Surrogate-model predictions

1. α-Al2O3, vacancy of Al next to interstitial Mn: ML-HSE06 pair binding energy (v_Al(-3) + Mn_i(0) → v_Al–Mn_i(-3)) 0.95 eV
2. quartz (SiO2) (P3221), nearest-neighbour configuration of interstitial F and a single Cd atom replacing Si: ML-estimated HSE06 binding energy (positive if they attract) (Fermi level at the valence band's top) 0.58 eV
3. ZnO (P63mc), -1 state of In(Zn) diffusing via V(Zn), wurtzite: ML-estimated HSE06 migration barrier 1.26 eV
4. 2H-WS2 (P63/mmc), Na on W's site next to interstitial vanadium (V, which isn't a vacancy): ML-estimated HSE06 Eb (EF at midgap, positive means attraction) 2.77 eV
5. silicon, nearest-neighbour configuration of one Li atom in an interstitial position and Nb substituting for Si: estimated HSE06 binding energy in the neutral charge state 0.33 eV
6. ZrO2 (P42/nmc), interstitial Mn atom in charge state 0, tetragonal: ML-HSE06 long-range migration barrier 1.65 eV
7. bulk 2H-MoS2, nearest-neighbor pair of P on the Mo site and B in place of one Mo atom: ML-estimated HSE06 neutral binding energy 0.63 eV
8. zinc-blende BAs, -1 state of H in interstitial configuration: estimated r2SCAN kinetic barrier to long-range diffusion 1.03 eV
9. zinc-blende InP, complex of hafnium at an indium site and sulfur in place of one phosphorus atom: estimated HSE06 (remark: shallow levels aren't counted) transition level above valence band (+2/+1) 1.29 eV
10. ZB GaAs, Te on As's site next to W on Ga's site: ML-predicted HSE06 (remark: shallow levels aren't counted) thermodynamic charge transition level (+1/0) from the valence band 0.89 eV
11. diamond (C), complex of phosphorus in place of one carbon atom and interstitial beryllium: ML-predicted HSE06 (remark: shallow levels aren't counted) ε(+1/0) referenced to the valence band edge 4.14 eV
12. orthorhombic Si2N2O, nearest-neighbor pair of P substituting for N and C substituting for Si: surrogate HSE06 (remark: shallow levels aren't counted) 0/-2 thermodynamic level (from VBM) 5.22 eV
13. HfZrO4 (Pc), Lu on Hf's site next to Lu on Zr's site, an ordered alloy: surrogate HSE06 (remark: shallow levels aren't counted) 0/-2 thermodynamic level (from VBM) 1.02 eV
14. rutile SnO2, Cl on O's site next to Mg on Sn's site: ML-predicted HSE06 binding energy (positive if they attract) (Cl_O(+1) + Mg_Sn(-1) → Cl_O–Mg_Sn(0)) 1.63 eV
15. monoclinic HfO2, interstitial Cu directly beside Ti substituting for Hf: ML-predicted HSE06 equilibrium binding energy at the host's own trapped hole's level 0.32 eV
16. crystalline InGaZnO4, with Ga and Zn ordered in rows, nearest-neighbour pair of one W atom in place of a host In atom and one Li atom in place of a host Ga atom: ML-predicted HSE06 Fermi-level-dependent binding energy at the valence band's top 0.15 eV
17. monoclinic Ga2O3, Si on O's site next to interstitial Mn: ML-HSE06 binding energy with the Fermi level at mid-gap -0.02 eV
18. 4H-SiC, first-neighbour pair formed by a single Ti atom replacing Si and the Ti-on-Si substitution: ML-predicted HSE06 binding energy of the 0 complex 0.11 eV
19. rock-salt MgO, iodine at an oxygen site paired with a magnesium vacancy: ML-predicted HSE06 binding energy (positive if they attract) (I_O(+2) + v_Mg(+1) → I_O–v_Mg(+3)) 5.1 eV
20. rhombohedral LaAlO3, substitutional Mo on the La site as a nearest neighbour of the C_Al substitutional defect: ML-HSE06 (remark: shallow levels aren't counted) distance of the +3/+2 level below the conduction band 2.88 eV
21. cuprite Cu2O, Al atom at an interstitial site with charge +3: ML-r2SCAN kinetic barrier to long-range diffusion 0.71 eV
22. rutile GeO2, 1NN complex of Sc at a site normally held by Ge with the Si-on-Ge substitution: ML-predicted HSE06 binding energy (attraction positive) for Sc_Ge(0) + Si_Ge(0) → Sc_Ge–Si_Ge(0) 0.26 eV
23. cubic Sc2O3 (Ia-3), nearest-neighbour pair of Al substituting for Sc and Ag on the Sc sublattice: ML-estimated HSE06 binding energy (positive if they attract) (between neutral defects) 0.55 eV
24. bixbyite In2O3 (Ia-3), Cl_i-F_i complex: surrogate HSE06 (remark: shallow levels aren't counted) E(+1/0) − E_VBM 0.59 eV
25. 2H-WSe2, Cr_i interstitial beside Sr at a W site: ML-predicted HSE06 (remark: shallow levels aren't counted) thermodynamic 0/-1 level above the valence band 0.7 eV
26. wurtzite AlN (P63mc), first-neighbour pair formed by the Si-on-Al substitution and the Ba-on-Al substitution: estimated HSE06 defect-pair binding energy for Ba_Al(+1) + Si_Al(+1) → Ba_Al–Si_Al(+2) 0.08 eV
27. alpha-GaN, nearest-neighbour pair of substitutional Si on the N site and Ge at a site normally held by Ga: surrogate HSE06 binding energy, neutral complex from neutral partners 2.78 eV
28. ZrSiO4 (I41/amd), Sn_int^+2, zircon-type: ML-predicted HSE06 long-range migration barrier 0.75 eV
29. CaF2 (Fm-3m), interstitial Cr diffusion, fluorite-type, charge +3: ML-predicted r2SCAN energy barrier for diffusion (excluding formation) 2.13 eV
30. ZnTe (F-43m), Bi migration by the interstitial mechanism, zinc-blende, charge +3: ML-estimated r2SCAN activation energy for migration 1.24 eV
31. zinc-blende GaP (F-43m), Nb_Ga substitutional defect adjacent to interstitial F: ML-HSE06 binding energy at E_F = the valence band's top 0.27 eV
32. litharge-type SnO, In_Sn-In_Sn pair: ML-predicted HSE06 (remark: shallow levels aren't counted) transition level for -1/-2 relative to the VBM 0.27 eV